Neural-network predictions for known or invented materials (not calculations):

Sr-terminated orthorhombic perovskite-type SrHfO₃(101)/Pt₃Sn(111) interface; ML-r2SCAN+rVV10 (remark: this method failed a lab check); work of separation 1.2 J/m²
tetragonal AlScP₂ (P-4m2, No. 115); ML-HSE; electronic permittivity 7.5
tetragonal Ga₅HfSc₂ (I4mm, No. 107), (110) surface plane; ML-r²SCAN; surface energy 1.3 J/m2
tetragonal PtCuO₂ (I4₁22, No. 98); ML-HSE; electronic permittivity 6.8